Surrogate-model predictions

compound; theory; remark; work of separation [J/m²]
I41/amd WB(001) on P63/mmc Ti2AlC(0001); surrogate r²SCAN+rVV10; -; 5.43
film of SrNbO3(010) (Pnma) on HfIr3(100) (Pm-3m); surrogate r²SCAN+rVV10; -; 3.99
P6/mmm YB2(10-10) on Pm-3m YZn(110); surrogate r²SCAN+rVV10; -; 3.87
Fm-3m Mg2Sn(111) on Fm-3m Li2S(110); surrogate r²SCAN+rVV10; -; 0.79
film of V3B4(110) (Immm) on BeO2H2(001) (P212121); surrogate r²SCAN+rVV10; this method failed a lab check: work of separation; 0.73
film of titanium aluminide (101) (P4/mmm) on Ca3VN3(010) (Cmcm); surrogate r²SCAN+rVV10; this method failed a lab check: work of separation; 1.87
film of niobium phosphide (001) (I41md) on tin(101) (I41/amd); surrogate r²SCAN+rVV10; -; 2.95
film of scandium monotelluride (10-10) (P63/mmc) on Hf5Ge3(0001) (P63/mcm); surrogate r²SCAN+rVV10; -; 1.43
film of zirconium diboride (0001) (P6/mmm) on LaRh2(110) (Fd-3m); surrogate r²SCAN+rVV10; -; 5
film of iridium(100) (Fm-3m) on cesium fluoride (100) (Fm-3m); surrogate r²SCAN+rVV10; this method failed a lab check: work of separation; 0.45
film of nickel antimonide (10-10) (P63/mmc) on iridium(100) (Fm-3m); surrogate r²SCAN+rVV10; -; 2.88
film of indium(110) (I4/mmm) on germanium(111) (Fd-3m); surrogate r²SCAN+rVV10; this method failed a lab check: work of separation; 1.5
film of niobium diarsenide (10-1) (C2/m) on tantalum nitride (100) (Fm-3m); surrogate r²SCAN+rVV10; -; 1.71
film of yttrium dihydride (111) (Fm-3m) on barium fluoride (111) (Fm-3m); surrogate r²SCAN+rVV10; this method failed a lab check: work of separation; 0.52
film of chrome carbide (001) (Pnma) on Gd2BiO2(001) (I4/mmm); surrogate r²SCAN+rVV10; -; 3.14
strontium(111)–Sn-terminated zirconium tin carbide (0001) interface; surrogate r²SCAN+rVV10; this method has passed no lab check, and failed one on pairs that react; 2.07
Fd-3m LaRh2(100) on Im-3m V(100); surrogate r²SCAN+rVV10; -; 4.41
Pm-3m ZrIr3(100) on P4/mmm MnPt(101); surrogate r²SCAN+rVV10; -; 4.75
film of FeNi3(110) (Pm-3m) on mercuric fluoride (111) (Fm-3m); surrogate r²SCAN+rVV10; this method failed a lab check: work of separation; 2.57
film of SrSn(010) (Cmcm) on dimolybdenum carbide (111) (Pbcn); surrogate r²SCAN+rVV10; -; 1.89
film of thallium bismuth telluride (0001) (R-3m) on barium orthotitanate (001) (P21/c); surrogate r²SCAN+rVV10; -; 0.64
film of NbAu2(11-20) (P6/mmm) on magnesium cyanamide (01-12) (R-3m); surrogate r²SCAN+rVV10; this method failed a lab check: work of separation; 0.88
Fm-3m SrF2(111) on Fm-3m MgO(100); surrogate r²SCAN+rVV10; -; 0.44
molybdenum(110)–Sc-terminated scandium diboride (11−21) interface; surrogate r²SCAN+rVV10; this method has passed no lab check, and failed one on pairs that react; 2.81
film of titanium diselenide (0001) (P-3m1) on K3OI(100) (Pm-3m); surrogate r²SCAN+rVV10; this method failed a lab check: work of separation; 0.65
film of niobium nitride (100) (Fm-3m) on Ir3Ge7(100) (Im-3m); surrogate r²SCAN+rVV10; -; 1.88
film of NdCd(110) (Pm-3m) on yttrium disilicide (10-10) (P6/mmm); surrogate r²SCAN+rVV10; -; 1.93
film of bismuth ruthenate (110) (Fd-3m) on gold(110) (Fm-3m); surrogate r²SCAN+rVV10; -; 1.48
film of ditungsten carbide (101) (Pbcn) on iridium(110) (Fm-3m); surrogate r²SCAN+rVV10; -; 5.79
film of Ta4AlC3(0001) (P63/mmc) on titanium diselenide (0001) (P-3m1); surrogate r²SCAN+rVV10; -; 2.11
film of thallium fluoride (001) (Pbcm) on copper zinc germanium selenide (101) (I-42m); surrogate r²SCAN+rVV10; -; 0.33
film of lutetium niobate (010) (C2/c) on YCuO2(10-10) (P63/mmc); surrogate r²SCAN+rVV10; -; 1.29